Formula	Symmetry	System	Functional	Remark	Result
amorphous SnO2–GaSb interface	-	-	ML-r²SCAN with hybrid band edges	a learned potential made the glass; this method failed a lab check	conduction band offset ΔEc (positive if lower in GaSb) -0.96 eV
molybdenum dinitride	P63	(10-10) surface, from the bulk band edges	ML-r²SCAN	-	ionisation energy 4.71 eV
Pn-3m SiC2N4(110)/Pn-3m Cu2O(111) junction	-	-	ML-r²SCAN+rVV10	this method failed a lab check	work of separation per unit area 0.79 J m⁻²
amorphous Al2O3 covered by crystalline VC, interfacial oxygen 7 nm⁻²	-	-	ML-r²SCAN	a learned potential made the glass; this method failed a lab check	effective work function of the metal on the dielectric 4.76 eV
Nb4VSi3	I4/mcm	(110) surface	ML-r²SCAN	-	surface energy γ 2.57 J m⁻²
BiIrPt2	I4/mmm	-	ML-r²SCAN	-	predicted energy gap 0.00 eV
TaMnRuRh	Amm2	-	ML-r²SCAN	-	enthalpy of formation -0.42 eV per atom
Sr3Ca3PAu3N2	R3m	(0001) surface	ML-r²SCAN	-	ionisation energy 3.96 eV
amorphous Si14S8Te53Se25	-	-	ML-r²SCAN+rVV10	a learned potential made the glass	volumetric mass density 4.62 g/cm3
aluminium vanadate	I41/amd	native oxygen interstitial	ML-HSE06	further charges may be stable	(1+/0) donor level above the valence band 1.23 eV
Ir5Ni3Cu3GaBa3	R3m	(10-11) surface	ML-r²SCAN	-	adsorption energy E_ads of S at the r2SCAN level -2.65 eV
Sn2BeCoNi4S8	P-42m	-	ML-HSE06	-	predicted energy gap 0.77 eV
AuY5NaC8	I4/mcm	-	ML-r²SCAN	-	enthalpy of formation -0.36 eV per atom
CdAg2GeSe3S	Cm	-	ML-r²SCAN	without LO-TO splitting	ω_max(Γ) 347 1/cm
AlBiSe2	P-3m1	-	ML-r²SCAN+rVV10	-	predicted energy gap 0.00 eV
Ga4ScY3O12	Pcca	-	ML-r²SCAN	-	mean κ_lat at 300 K with no phonon–isotope scattering (r2SCAN phonon BTE) 5.7 W/m·K
magnesium selenide	Fm-3m	nitrogen at the selenium position	ML-DD-RSH-CAM	further charges may be stable	(0/1-) acceptor level above the valence band 0.54 eV
nickel	-	dilute-limit Cu incorporation	ML-r²SCAN	-	solution energy E_sol (elemental solute reference) 0.18 eV
NiAl(110) contact to monolayer WSSe (S side down)	-	-	ML-r²SCAN+rVV10 with HSE06 band edges	this method failed a lab check	Ec − EF at the interface 0.56 eV
amorphous Si50Sc37Mg13 oxide	-	-	ML-HSE06	a learned potential made the glass	predicted bandgap energy with band tails included 5.56 eV
LaZn/4H-SiC(000-1) Schottky contact	-	-	ML-r²SCAN with HSE06 band edges	this method failed a lab check	Ec − EF at the interface 2.25 eV
Os2CaBa3O9	P-3m1	-	ML-r²SCAN	-	mh 2.46 mₑ
Ag(001)–lithium niobate-structured LiNbO3(11−20) interface	-	-	ML-r²SCAN+rVV10 with HSE06 band edges	-	Ec − EF at the interface 0.69 eV
NbCuTe2	P63mc	migration of the tellurium vacancy, path: the easiest	ML-r²SCAN+rVV10 on a learned potential's paths	-	migration barrier 1.52 eV